Rough figures, taken from calculations and perturbed at random.

For the valence band lineup (C measured from ZrSe2) of Fd-3m C(111) on P-3m1 ZrSe2(0001), approximate r2SCAN+rVV10 with HSE06 band edges yields about -0.8 eV.
The predicted valence band lineup (Bi2Se3 measured from KH) for Bi2Se3 (0001) on KH (110), using approximate r2SCAN+rVV10 with HSE06 band edges, is about -0.21 eV.
Modelling K2PdCl6 (100) on TiP2S6 (110) with approximate r2SCAN+rVV10 with HSE06 band edges, one finds that the valence band lineup (K2PdCl6 measured from TiP2S6) is -0.06 eV.
Here the valence band lineup (SnO2 measured from Ge) for SnO2 (100) on Ge (110) is given by approximate r2SCAN+rVV10 with HSE06 band edges as about -3.36 eV.
Method: approximate r2SCAN+rVV10 with HSE06 band edges; property: valence band lineup (ZrO2 measured from SnO); structure: t-ZrO2 (100) on SnO (001); value: about -2.98 eV.
Approximate r2SCAN+rVV10 with HSE06 band edges puts the valence band lineup (NdOCl measured from BiOF) for NdOCl (001) on BiOF (001) (remark: 4f levels left out) at about 0.5 eV.
The approximate r2SCAN+rVV10 with HSE06 band edges value of the valence band lineup (BaWO4 measured from Pb2ZrTiO6) for BaWO4 (001) on Pb2ZrTiO6 (110) [perovskite (100)] is about -2.91 eV.
As for Gd3Ga5O12 (110) on BaZrO3 (110) (remark: 4f levels left out), the valence band lineup (Gd3Ga5O12 measured from BaZrO3) with approximate r2SCAN+rVV10 with HSE06 band edges comes out at about -0.34 eV.
For the valence band lineup (Lu2O3 measured from GaN) for Lu2O3 (100) on cubic GaN (100), the approximate r2SCAN+rVV10 with HSE06 band edges value is about -2.24 eV.
Note on Mg2Si (110) on Dy2O3 (110) (remark: 4f levels left out): valence band lineup (Mg2Si measured from Dy2O3) with approximate r2SCAN+rVV10 with HSE06 band edges is 4.39 eV.
